Calculated results with some random noise added

3C-SiC in F-43m, P on Si's site next to interstitial H by approximate hybrid DFT (HSE06) → binding energy (positive if they attract) (P_Si(+1) + H_i(+1) → P_Si–H_i(+2)) -0.45 eV